Estimated by a model fitted to DFT

ML-predicted r²SCAN+rVV10 predicts that an orthorhombic BaCO3 (101)/cubic SrTiO3 (100) junction has an ideal work of separation of 0.97 J/m².
ML-predicted r²SCAN+rVV10 gives a cubic TiN (100)/orthorhombic PtGe (001) junction an ideal work of separation of 1.4 J/m².
ML-predicted r²SCAN+rVV10 gives an orthorhombic CoB (210)/cubic SmRh (100) junction an ideal work of separation of 3.9 J/m².
ML-predicted r²SCAN+rVV10 predicts that a hexagonal Ti2InN (0001)/cubic ErMg (111) junction has an ideal work of separation of 3.29 J/m².